Machine-learning estimates, not calculations

With estimated HSE06, we obtain for Ti on Al's site next to interstitial H in θ-Al2O3 (C2/m) (remark: shallow levels aren't counted) a trap level Et − Ev (-/2-) of 6.47 eV. With surrogate HSE06, we obtain for a defect pair of antisite C on the Si sublattice and a Sn-for-C substitution in 4H-silicon carbide (remark: shallow levels aren't counted) a trap level Et − Ev (2+/+) of 0.38 eV.